Calculated results with some random noise added

Compound & Space group & System & Method & Remark & Result \\
\hline
TiO2 & I41/amd & Al atom at an interstitial site in the +3 charge state, anatase & approximate HSE06 & - & energy barrier for diffusion (excluding formation) (in all three dimensions) 0.89 eV \\
wurtzite GaN & P63mc & first-neighbour pair formed by substitutional C on the N site and the Ga monovacancy & approximate HSE06 & C_N–v_Ga(+2) can rearrange into a lower defect; C_N–v_Ga can rearrange into a lower defect & energy gain upon C_N(+1) + v_Ga(+1) → C_N–v_Ga(+2) 5.35 eV \\
corundum (Al2O3) & - & Ga_Al-Mg_Al complex & approximate HSE06 & - & binding energy (attraction positive) for Ga_Al(+1) + Mg_Al(+1) → Ga_Al–Mg_Al(+2) 0.21 eV \\
bulk 2H-WS2 & - & Mo on W's site next to interstitial H & approximate HSE06 & - & position of the +1/0 level above the VBM 0.59 eV \\
α-quartz SiO2 & - & nearest-neighbor pair of interstitial Na and substitutional Mg on the Si sublattice & approximate HSE06 & the host may rearrange around Mg_Si–Na_i(-3); Mg_Si–Na_i(-3) may not be converged; at or just beyond a band edge in HSE06 & location of ε(-1/-3) above the valence band edge 8.32 eV \\
diamond cubic Si & - & 1NN complex of the V_Si defect with a single Au atom replacing Si & approximate HSE06 & - & binding energy evaluated at the valence band's top 2.95 eV \\
4H-SiC & - & Cl substituting for C next to a vacancy on the Si site & approximate HSE06 & v_Si can rearrange into a lower defect & E_B (neutral) 7.62 eV \\
polar orthorhombic HfO2 & - & complex of N at an O site and Ta at a Hf site & approximate HSE06 & some electrons of N_O–Ta_Hf(-8) may be the host's own; N_O–Ta_Hf(-8) may not be converged; some electrons of Ta_Hf(-5) may be the host's own; Ta_Hf(-5) may not be converged & association energy for N_O(-1) + Ta_Hf(-5) + 2 e⁻ → N_O–Ta_Hf(-8) -0.56 eV \\
β-Ga2O3 & - & titanium at a gallium site & approximate HSE06 & - & transition level below conduction band (+1/0) 0.2 eV \\
monoclinic ZrO2 & P21/c & complex of a single N atom replacing O and a single Sc atom replacing Zr at nearest-neighbour separation & approximate HSE06 & N_O–Sc_Zr(+4) may not be converged; the host may rearrange around N_O–Sc_Zr(+3) & position of the +4/+3 level above the VBM 0.93 eV \\
h-BN & P63/mmc & Al on B's site next to O on N's site & approximate HSE06 & - & binding energy associated with Al_B(0) + O_N(0) → Al_B–O_N(0) 1.76 eV \\
Co & P63/mmc & Ti migration by the vacancy mechanism, hcp, on Co's site, paired with a vacancy of Co & approximate r2SCAN & - & migration energy (in all three dimensions) 0.52 eV \\
cubic Y2O3 & Ia-3 & F at a site normally held by O adjacent to an interstitial H atom & approximate HSE06 & - & binding energy (attraction positive) for F_O(+1) + H_i(+1) → F_O–H_i(+2) -0.07 eV \\
SnO2 & P42/mnm & diffusing W interstitials with charge +3, rutile, unpaired electrons: 1 & approximate HSE06 & r2SCAN's barrier changed by +0.36 eV from the smaller supercell to the larger, so it may not be converged in the cell's size; In r2SCAN, at the lowest form, a mostly filled level lies 0.40 eV above the host's conduction edge, so with that method's gap the defect may not hold this charge there & long-range migration barrier (within the (0 0 1) plane) 1.18 eV \\
ZnTe & F-43m & nearest-neighbour pair of Al at a site normally held by Zn and P on the Te sublattice & approximate HSE06 & - & binding energy (positive if they attract) (between neutral defects) 2.75 eV \\
zinc-blende BAs & - & V_B-H_i pair & approximate HSE06 & - & binding energy for v_B(-1) + H_i(0) → v_B–H_i(-1) 2.47 eV \\
A-La2O3 & - & yttrium at a lanthanum site beside nitrogen substituting for oxygen & approximate HSE06 & the host may rearrange around N_O–Y_La(+4); N_O(+4) may not be converged & stabilization energy of the pair in N_O(+4) + Y_La(0) → N_O–Y_La(+4) 0.53 eV \\
BeO & P63mc & diffusing He interstitials, q = 0, wurtzite & approximate r2SCAN & - & activation energy for migration (along [0 0 1]) 1.22 eV \\
HfSiO4 & I41/amd & nearest-neighbour configuration of an empty O lattice site and a single Y atom replacing Hf & approximate HSE06 & - & pair binding energy at total charge -1 0.53 eV \\
zircon, ZrSiO4 & - & F atom occupying an O site next to a H atom at an interstitial site & approximate HSE06 & - & 0/-1 ionization level above the VBM 5.75 eV \\
sphalerite-type CdTe & - & P on Te's site & approximate HSE06 & the host may rearrange around P_Te(+1) & energy of the +1/-1 transition above the valence band top 0.76 eV \\
Hf0.5Zr0.5O2 in hafnia's polar orthorhombic form, with Hf and Zr in alternate (001) planes & - & extra, interstitial H atom beside C in place of one O atom & approximate HSE06 & - & pair binding energy at total charge -3 -0.51 eV \\
zinc-blende AlAs & - & Be_Al-V_As pair & approximate HSE06 & - & thermodynamic +2/0 level above the valence band 0.78 eV \\
AlN & - & Fe_Al + V_Al complex, q = -3, wurtzite, unpaired electrons: 5 & approximate HSE06 & - & migration energy (within the (0 0 1) plane) 2.41 eV \\